RbNa2CrO4 (space group I-42m, #121) | ML-r²SCAN+U | hole effective mass mp* 9.0 m_e
Nd2O2(HfN2) (space group P21) | ML-DFT-r2SCAN | hole effective mass mp* 1.20 m_e
LiFeB2O5 (space group P-1, #2) | ML-r²SCAN+U | hole effective mass mp* 5.6 m_e
Ho3CrO6 (space group R-3, #148) | ML-r²SCAN+U | hole effective mass mp* 7.2 m_e